# Predictions of a model fitted to DFT for possibly hypothetical materials

monoclinic Zn3V2O8 [P21/c], temperature: 300
functional: ML-r2SCAN
mean κ_lat at 300 K with no phonon–isotope scattering (r2SCAN phonon BTE): 1.75 W/m·K